# Estimates from a network trained on simulations for known or invented materials

InAlN (6.25% In)/CdZnO (6.25% Cd) interface grown on In₀.₃₁₂₅Al₀.₆₈₇₅N(10−10)
functional: ML-HSE06 with spin–orbit coupling
remark: this method failed a lab check
valence band step from the second layer to the first layer: -0.54 eV

InGaAs (25% In)/CdMgS (43.75% Cd) interface grown on InP(110)
functional: ML-HSE06 with spin–orbit coupling
remark: this method failed a lab check
valence band step from the second layer to the first layer: 1.93 eV

Al₀.₉₃₇₅Ga₀.₀₆₂₅As₀.₃₇₅P₀.₆₂₅/SiSn (9.375% Sn) interface grown on Ge(110)
functional: ML-HSE06 with spin–orbit coupling
remark: this method failed a lab check
valence band step from the second layer to the first layer: -0.81 eV

SiGe (43.75% Ge)/Si₀.₅Ge₀.₃₇₅Sn₀.₁₂₅ interface grown on GaAs(110)
functional: ML-HSE06 with spin–orbit coupling
remark: this method failed a lab check
valence band step from the second layer to the first layer: -0.15 eV

In₀.₆₂₅Al₀.₂₅Ga₀.₁₂₅As/MgSeTe (6.25% Te) interface grown on GaAs(001)
functional: ML-HSE06 with spin–orbit coupling
remark: this method failed a lab check
valence band step from the second layer to the first layer: 1.46 eV

AlGaP (25% Al)/Al₀.₁₂₅Ga₀.₈₇₅As₀.₈₇₅Sb₀.₁₂₅ interface grown on GaAs(001)
functional: ML-HSE06 with spin–orbit coupling
remark: this method failed a lab check
valence band step from the second layer to the first layer: -0.60 eV

AlGaSb (37.5% Al)/GaSb interface grown on InAs(001)
functional: ML-HSE06 with spin–orbit coupling
remark: this method failed a lab check
valence band step from the second layer to the first layer: -0.16 eV

Al0.625Ga0.375P0.375Sb0.625/Hg0.3125Zn0.6875S on GaSb(001)
functional: ML-HSE06 with spin–orbit coupling
remark: this method failed a lab check
valence band step from the second layer to the first layer: 0.86 eV

InAsP (18.75% P)/GaAsSb (31.25% Sb) interface grown on GaSb(110)
functional: ML-HSE06 with spin–orbit coupling
remark: this method failed a lab check
valence band step from the second layer to the first layer: -0.46 eV

In0.125Ga0.875As/In0.6875Ga0.3125P on GaAs(001)
functional: ML-HSE06 with spin–orbit coupling
remark: this method failed a lab check
valence band step from the second layer to the first layer: 0.45 eV

AlAsSb (12.5% Sb)/GaPSb (93.75% Sb) interface grown on InAs(001)
functional: ML-HSE06 with spin–orbit coupling
remark: this method failed a lab check
valence band step from the second layer to the first layer: -0.70 eV

InGaAs (12.5% In)/ZnSe interface grown on InP(001)
functional: ML-HSE06 with spin–orbit coupling
remark: this method failed a lab check
valence band step from the second layer to the first layer: 0.83 eV